Calculated results with some random noise added

Al2O3 (C2/m), 0 state of interstitially diffusing S, θ-phase by approximate r2SCAN -> migration energy (along [0 1 0]) 0.12 eV
4H-SiC, Mg interstitial, q = +2 by approximate r2SCAN -> activation energy for migration (within the (0 0 1) plane) 2.87 eV